Machine-learning estimates, not calculations

ML-estimated r²SCAN+rVV10 run on trigonal Sc2C(0001)/fcc Au(111) finished: work of separation per unit area = 3.43 J/m2